Estimated by a model fitted to DFT

- BAs (F-43m), mobile interstitial Ge, q = +2, zinc-blende: surrogate HSE06 migration enthalpy 2.05 eV
- α-Al2O3, missing Al atom paired with an extra, interstitial O atom: ML-estimated HSE06 (remark: shallow levels aren't counted) thermodynamic +3/+2 level above the valence band 0.22 eV